Sn4Te3Se (space group Pm), at 300 K; ML-r2SCAN+rVV10; lattice thermal conductivity in 100 nm grains: 0.99 W/(m K)
BiMo2O4 (space group Pnma, No. 62); ML-r2SCAN+U; colour CIELAB (L*): 60.2